{"formula": "Mg3TlGaS3O14", "sg": "P2/m", "xc": "ML-DFT (r2SCAN)", "K/μ": 1.74}
{"formula": "PuWSe", "sg": "I4/mmm", "xc": "ML-DFT (r2SCAN)", "ε″ (interband, 5 eV)": 10.5}
{"formula": "LiTiSi2O6", "sg": "P21", "xc": "ML-r2SCAN+U", "second-order elastic constant C33 [GPa]": 192}
{"formula": "NaCoTaO4", "sg": "P3", "xc": "ML-r2SCAN+U", "predicted minimum direct band gap [eV]": 3.18}